Neural-network predictions for materials that may not exist (not simulated directly)

Formula & Symmetry & Method & V/N [Å³ per atom] \\
\hline
BaCoGe2O6 & No. 15 & ML-r2SCAN+U & 13.4 \\
MgTa3 & No. 123 & ML-r2SCAN+rVV10 & 18.6 \\